formula & symmetry & method & result \\
\hline
B4La3Ni4 & Immm & ML-r2SCAN & figure of merit ρλ along the optimal transport axis 14.2 ×10⁻¹⁶ Ω m² \\
C26H36Pb2N2O6 & P-1 & ML-r2SCAN with spin–orbit coupling & energy separation of the spin-split conduction bands 0.0 meV \\